In0.9375Al0.0625As0.625P0.375/In0.625Al0.375P0.6875Sb0.3125 on GaAs(001) by ML-HSE06 + SOC (remark: this method failed a lab check) -> conduction band lineup (In0.625Al0.375P0.6875Sb0.3125 measured from In0.9375Al0.0625As0.625P0.375) 0.54 eV
In0.25Ga0.75As/Al0.3125Ga0.6875As on GaAs(001) by ML-HSE06 + SOC (remark: this method failed a lab check) -> conduction band lineup (Al0.3125Ga0.6875As measured from In0.25Ga0.75As) 0.49 eV
In0.6875Al0.3125As/Al0.25Ga0.75Sb on InP(001) by ML-HSE06 + SOC (remark: this method failed a lab check) -> conduction band lineup (Al0.25Ga0.75Sb measured from In0.6875Al0.3125As) 0.67 eV
interface of Ga0.9375In0.0625As with Al0.25Ga0.75As0.375P0.625, coherently strained to (001)-oriented GaAs by ML-HSE06 + SOC (remark: this method failed a lab check) -> conduction band lineup (Al0.25Ga0.75As0.375P0.625 measured from In0.0625Ga0.9375As) 0.25 eV
interface of GaSb0.5As0.5 with InP, coherently strained to (001)-oriented In0.0625Al0.9375As by ML-HSE06 + SOC (remark: this method failed a lab check) -> conduction band lineup (InP measured from GaAs0.5Sb0.5) -0.31 eV
interface of In0.0625Al0.8125Ga0.125N with Ga0.0625Al0.9375N, coherently strained to (0001)-oriented GaN by ML-HSE06 + SOC (remark: this method failed a lab check) -> conduction band lineup (Al0.9375Ga0.0625N measured from In0.0625Al0.8125Ga0.125N) 0.46 eV
interface of GaSb with In0.75Al0.125Ga0.125As, coherently strained to (110)-oriented InP by ML-HSE06 + SOC (remark: this method failed a lab check) -> conduction band lineup (In0.75Al0.125Ga0.125As measured from GaSb) -0.64 eV
interface of Mg0.3125Zn0.6875Se with In0.5Al0.4375Ga0.0625P, coherently strained to (001)-oriented AlP by ML-HSE06 + SOC (remark: this method failed a lab check) -> conduction band lineup (In0.5Al0.4375Ga0.0625P measured from Zn0.6875Mg0.3125Se) -0.13 eV
interface of AlSb0.75P0.25 with Ga0.5625In0.4375Sb, coherently strained to (001)-oriented InP by ML-HSE06 + SOC (remark: this method failed a lab check) -> conduction band lineup (In0.4375Ga0.5625Sb measured from AlP0.25Sb0.75) -0.13 eV
interface of Hg0.5Zn0.5Se0.5Te0.5 with In0.4375Ga0.5625As0.0625P0.4375Sb0.5, coherently strained to (001)-oriented InAs by ML-HSE06 + SOC (remark: this method failed a lab check) -> conduction band lineup (In0.4375Ga0.5625As0.0625P0.4375Sb0.5 measured from Hg0.5Zn0.5Se0.5Te0.5) 0.28 eV
interface of Ga0.5In0.5As with AlAs, coherently strained to (001)-oriented GaAs by ML-HSE06 + SOC (remark: this method failed a lab check) -> conduction band lineup (AlAs measured from In0.5Ga0.5As) 0.47 eV
interface of AlSb0.25As0.75 with Al0.125Ga0.875As0.5Sb0.5, coherently strained to (001)-oriented InP by ML-HSE06 + SOC (remark: this method failed a lab check) -> conduction band lineup (Al0.125Ga0.875As0.5Sb0.5 measured from AlAs0.75Sb0.25) -0.09 eV
interface of MgS with Cd0.0625Mg0.9375S0.75Se0.25, coherently strained to (001)-oriented GaAs by ML-HSE06 + SOC (remark: this method failed a lab check) -> conduction band lineup (Cd0.0625Mg0.9375S0.75Se0.25 measured from MgS) -0.22 eV
interface of In0.0625Al0.9375As0.25Sb0.75 with In0.5625Ga0.4375As0.875P0.125, coherently strained to (001)-oriented InP by ML-HSE06 + SOC (remark: this method failed a lab check) -> conduction band lineup (In0.5625Ga0.4375As0.875P0.125 measured from In0.0625Al0.9375As0.25Sb0.75) -0.85 eV
interface of Al0.3125In0.6875P with In0.8125Al0.1875As0.6875P0.3125, coherently strained to (001)-oriented In0.6875Al0.3125P by ML-HSE06 + SOC (remark: this method failed a lab check) -> conduction band lineup (In0.8125Al0.1875As0.6875P0.3125 measured from In0.6875Al0.3125P) -0.50 eV
GaP0.5Sb0.5/Al0.75Ga0.25As on GaAs(001) by ML-HSE06 + SOC (remark: this method failed a lab check) -> conduction band lineup (Al0.75Ga0.25As measured from GaP0.5Sb0.5) -0.14 eV
Si/Ge0.96875Sn0.03125 on Si(001) by ML-HSE06 + SOC (remark: this method failed a lab check) -> conduction band lineup (Ge0.96875Sn0.03125 measured from Si) 0.37 eV
In0.75Al0.25As/In0.125Al0.875As0.125Sb0.875 on In0.875Al0.125As(001) by ML-HSE06 + SOC (remark: this method failed a lab check) -> conduction band lineup (In0.125Al0.875As0.125Sb0.875 measured from In0.75Al0.25As) 0.98 eV
interface of In0.0625Ga0.9375As0.75P0.25 with Al0.75In0.25P, coherently strained to (001)-oriented GaAs by ML-HSE06 + SOC (remark: this method failed a lab check) -> conduction band lineup (In0.25Al0.75P measured from In0.0625Ga0.9375As0.75P0.25) -0.12 eV
interface of Al0.125Ga0.875As0.8125P0.1875 with Ge, coherently strained to (110)-oriented AlAs by ML-HSE06 + SOC (remark: this method failed a lab check) -> conduction band lineup (Ge measured from Al0.125Ga0.875As0.8125P0.1875) -0.14 eV
interface of GaSb0.8125As0.1875 with AlAs, coherently strained to (001)-oriented InP by ML-HSE06 + SOC (remark: this method failed a lab check) -> conduction band lineup (AlAs measured from GaAs0.1875Sb0.8125) -0.15 eV
In0.625Al0.25Ga0.125As/In0.4375Ga0.5625P0.4375Sb0.5625 on InP(001) by ML-HSE06 + SOC (remark: this method failed a lab check) -> conduction band lineup (In0.4375Ga0.5625P0.4375Sb0.5625 measured from In0.625Al0.25Ga0.125As) 0.36 eV
interface of Ge0.28125Si0.71875 with Ge0.71875Si0.28125, coherently strained to (001)-oriented Si0.25Ge0.75 by ML-HSE06 + SOC (remark: this method failed a lab check) -> conduction band lineup (Si0.28125Ge0.71875 measured from Si0.71875Ge0.28125) 0.44 eV
interface of Zn0.3125Mg0.6875S0.875Se0.125 with AlSb, coherently strained to (001)-oriented GaAs by ML-HSE06 + SOC (remark: this method failed a lab check) -> conduction band lineup (AlSb measured from Zn0.3125Mg0.6875S0.875Se0.125) -0.20 eV